Estimates, from a fitted model

# ML-estimated longitudinal velocity [km s⁻¹]; ML-estimated volume per atom [Å³]; ML-estimated thermal conductivity [W/(m K)]; ML-estimated enthalpy of formation ΔH_f [eV/atom]; ML-estimated characteristic Debye temperature [kelvins]
Ce0.05Nd0.95 (P63/mmc) 2.8 34.1 9.1 -0.05 160
Be3Te2 4.6 18.78 11.6 -0.26 320
C22H12Se4 (P-1) 3.1 11.97 3.43 0.16 210
K$_{6}$Ta$_{3.4}$Nb$_{0.6}$S$_{22}$ 3.2 25.3 1.06 -0.99 200
monoclinic Si$_{8}$H$_{6}$S (P2$_{1}$, No. 4) 4.9 17.34 6.9 -0.03 340
CsNd$_{2}$Rb$_{3}$Te$_{5}$ 2.7 42.7 0.64 -1.46 140
HfVP 5.9 15.03 17.6 -1.12 440
Pr$_{2}$Hf$_{3}$Al$_{6}$ 4.9 20.7 14.8 -0.47 330
F$_{2}$ 2.5 15.15 2.33 -0.22 160
trigonal CsLiSe$_{2}$ (P$\bar{3}$m1, No. 164) 2.7 31.8 0.72 -1.12 160
Mn1.071Ag0.02Cd0.0001Zn0.0089Te (P63/mmc) 3.6 25.2 1.88 -0.53 200
cubic Sc$_{0.2}$Ti$_{0.8}$Al$_{3}$ (Pm$\bar{3}$m, No. 221) 7.8 16.24 26.4 -0.39 600
ZrMn$_{2}$P$_{12}$ 7.7 15.54 6.2 -0.44 620
rhombohedral InGeO$_{3}$ (R$\bar{3}$, No. 148) 5.8 13.91 16.2 -1.84 400
CHf$_{3}$InN 5.2 15.22 17.0 -1.17 370
BaCaZnAs$_{2}$ 4.2 26.6 1.44 -1.08 270
LiNiH4C2BrO6 4.6 10.95 1.71 -1.24 360
SrTi$_{6}$MnGe$_{3}$C$_{4}$ 6.9 13.98 12.9 -0.72 510
hexagonal Hf$_{3}$GeC$_{2}$ (P6$_{3}$/mmc, No. 194) 5.4 14.49 28.9 -1.01 440
Tl$_{2}$I$_{3}$F$_{5}$ 2.3 24.6 0.61 -1.29 130
V0.9Nb0.1 (Im-3m) 5.9 14.26 22.9 -0.05 360
SrPt2Sb2 3.4 22.8 16.7 -0.81 170
CrAs$_{2}$ 5.5 16.08 6.4 -0.22 430
Sr$_{3}$Na$_{3}$AlSb$_{4}$ 3.6 31.7 1.06 -0.81 210